Estimated by a model fitted to DFT

Formula	Space group	System	Theory	Remark	Position of the +1/0 level above the VBM [eV]
diamond cubic Si	Fd-3m	interstitial beryllium paired with an extra, interstitial copper atom	ML-HSE06	shallow levels aren't counted	0.99